Machine-learning estimates for known or invented materials (not simulated directly).

Calculations on Ca2Y3Rh2 in C2/m with ML-r2SCAN meta-GGA yield a G-modulus of 20.9 GPa. Calculations on Fm-3m LiBr(100) on F-43m BeS(110) with ML-r2SCAN+rVV10 with HSE06 band edges yield a valence-band offset (film minus the substrate) of -0.51 eV. With ML-r2SCAN with HSE06 band edges, we obtain for Sr$_\text{Ag}$ in monoclinic Ag$_{2}$CdSiSe$_{2}$S$_{2}$ in C2, no. 5 (remark: further charges may be stable) a (0/+1) charge transition level above the VBM of 1.72 eV. With ML-r2SCAN+rVV10 with HSE06 band edges, we obtain for monolayer Sb2Te3 on Ga(010) (remark: this method failed a lab check) a Φ$_{Bn}$ of -0.22 eV. Calculations on a-Si$_{0.36}$Al$_{0.3}$La$_{0.29}$Ta$_{0.05}$O$_{1.73}$ with ML-r2SCAN meta-GGA (remark: a learned potential made the glass) yield a formation energy per atom (ΔE$_{f}$) of -3.25 eV per atom. With ML-r2SCAN with HSE06 band edges, we obtain for N$_\text{Se}$ in tetragonal Cu$_{2}$AlBSe$_{4}$ in I$\bar{4}$, no. 82 (remark: further charges may be stable) a (−1/0) charge transition level above the VBM of 0.15 eV. With ML-r2SCAN with HSE06 band edges, we obtain for S on F's site in Ag2Zn3F8 in C2/m (remark: further charges may be stable) a (−1/0) charge transition level above the VBM of 1.91 eV. Calculations on GaSb/In0.125Al0.3125Ga0.5625As0.1875Sb0.8125 on InP(001) with ML-HSE06+SOC (remark: this method failed a lab check) yield a conduction-band offset (second layer minus the first layer) of 0.01 eV. Calculations on a Ni(111) coating on Ca-ended CaZrO$_{3}$(010) (orthorhombic perovskite structure) with ML-r2SCAN+rVV10 with HSE06 band edges yield a Φ$_{Bn}$ of 2.15 eV. Calculations on Ag(111)/1L-MoTe$_{2}$ with ML-r2SCAN+rVV10 with HSE06 band edges (remark: this method failed a lab check) yield a Φ$_{Bn}$ of 0.42 eV. Calculations on monoclinic SrP$_{2}$TeO$_{8}$ in P2$_{1}$/c, no. 14 with ML-r2SCAN+U yield a bulk modulus K of 48.6 GPa. With ML-r2SCAN meta-GGA, we obtain for tetragonal BaLaRh$_{4}$Ge$_{4}$ in P4/mmm, no. 123 a plasma energy ħω_p of 3.44 eV. Calculations on cubic Sr$_{3}$LaSi$_{4}$Pt$_{2}$ in I4$_{1}$32, no. 214 with ML-r2SCAN meta-GGA yield an estimated band gap of 0.00 eV. With ML-r2SCAN+rVV10, we obtain for the (141) surface of Ba4Be2Sb2S3 in Pnnm an IP of 3.39 eV. With ML-r2SCAN+rVV10 with HSE06 band edges, we obtain for Pd$_{4}$S(100) [P$\bar{4}$2$_{1}$c]/CaSO$_{4}$(010) [Cmcm] (remark: this method failed a lab check) a Φ$_{Bn}$ of 4.14 eV. With ML-r2SCAN+U, we obtain for ErCeO3 in P4/nmm (remark: without LO-TO splitting) a highest phonon wavenumber at q = 0 (without LO–TO splitting) of 630 cm⁻¹.